Machine-learned estimates follow: all values approximate what the named method would give, and none is a calculation or measurement. Some random noise has been added.

For the nearest-neighbour pair of the Al-on-Cd substitution and the Br_Te substitutional defect in zinc-blende CdTe, the ML-estimated HSE06 neutral-state binding energy is -0.01 eV.
The ML-estimated HSE06 data give the binding energy (cost of moving the two defects far apart, all species neutral) for one Zn atom adsorbed on the sheet directly beside a vacancy left by a missing W atom in monolayer WS2 as 3.8 eV.
For the neutral-state binding energy of the Ga monovacancy immediately neighbouring Sr occupying one In site in crystalline InGaZnO4, with Ga and Zn ordered in rows, ML-estimated HSE06 yields -0.2 eV.
The pair binding energy (energy of the isolated neutral defects minus that of the neutral pair) that ML-estimated HSE06 assigns to substitutional Si on the O site paired with the Fe interstitial at nearest-neighbour distance in Sc2O3 (Ia-3) is about 3.3 eV.
For a system consisting of monolayer MoTe2 with substitutional N on the Mo site sitting right next to one Ba atom in place of a host Te atom (remark: all defects neutral), the ML-estimated HSE06 pairwise binding energy is 2.21 eV.
For the binding energy (energy released when two neutral defects form a neutral pair) of the nearest-neighbour configuration of a single Mo interstitial and a single Ba atom replacing Zn in zinc-blende ZnSe, ML-estimated HSE06 yields 0.88 eV.
The complex binding energy (sum of the two neutral formation energies minus that of the neutral pair) that ML-estimated HSE06 assigns to one Ag atom in an interstitial position and the Mn_i defect side by side in CaF2 is -0.13 eV.
The binding energy (separated minus paired, all defects neutral) for a vacant Al site paired with the H_As substitutional defect at nearest-neighbour distance in AlAs (F-43m), according to ML-estimated HSE06, is 1.7 eV.
Density functional theory with ML-estimated HSE06 puts the pairwise binding energy for the nearest-neighbour configuration of Sn on the Ce sublattice and a single O vacancy in fluorite CeO2 (remark: all defects neutral) at 1.22 eV.
